Machine-learning estimates, not calculations

At the ML-estimated r²SCAN+rVV10 level, NaF (001) (rock salt type) covered by Rh (001) (remark: this method failed a lab check: a work of adhesion's change between two substrates) shows a work of separation of 0.47 J/m².
According to ML-estimated r²SCAN+rVV10, Cc BiScO3(010) on Pnma CaSnO3(001) has a work of separation of 2.79 J/m².
According to ML-estimated r²SCAN+rVV10, TcP3 (100) deposited on 4H SiC (0001)A has a work of separation of 3.49 J/m².
According to ML-estimated r²SCAN+rVV10, TaN (10-11) [P-62m] deposited on Ru2Si (001) has a work of separation of 3.34 J/m².
According to ML-estimated r²SCAN+rVV10, Fm-3m Rh(100) on Pm-3n Nb3Ge(100) has a work of separation of 5.37 J/m².
At the ML-estimated r²SCAN+rVV10 level, TiRu (111) deposited on BaF2 (111) (remark: this method failed a lab check: work of separation) shows a work of separation of 1.7 J/m².
At the ML-estimated r²SCAN+rVV10 level, AuZn (111) deposited on Na3As (0001) (remark: this method failed a lab check: work of separation) shows a work of separation of 1.47 J/m².
According to ML-estimated r²SCAN+rVV10, Nb (110) deposited on PbSe (100) (remark: this method failed a lab check: work of separation) has a work of separation of 2.39 J/m².
At the ML-estimated r²SCAN+rVV10 level, NbIr (101) deposited on ilmenite-type CaSnO3 (0001) (remark: this method failed a lab check: work of separation) shows a work of separation of 1.57 J/m².
At the ML-estimated r²SCAN+rVV10 level, Pa (110) deposited on hexagonal Co (10-11) shows a work of separation of 5.1 J/m².
According to ML-estimated r²SCAN+rVV10, LiTl (110) deposited on LaCd (100) has a work of separation of 1.48 J/m².
According to ML-estimated r²SCAN+rVV10, TaB (111) (CrB type) covered by Cr (110) (remark: this method has passed no lab check, and failed one on pairs that react) has a work of separation of 4.42 J/m².
At the ML-estimated r²SCAN+rVV10 level, P6/mmm TaB2(10-12) on Pm-3m TiRe(110) shows a work of separation of 4.93 J/m².
At the ML-estimated r²SCAN+rVV10 level, KTaO3 (110) (cubic perovskite type) covered by Ca (001) (remark: this method failed a lab check: a work of adhesion's change between two substrates) shows a work of separation of 1.44 J/m².
At the ML-estimated r²SCAN+rVV10 level, InN (0001)B deposited on KSmS2 (0001) shows a work of separation of 0.78 J/m².
At the ML-estimated r²SCAN+rVV10 level, NbTe2 (20-1) deposited on ZrIr3 (111) shows a work of separation of 1.89 J/m².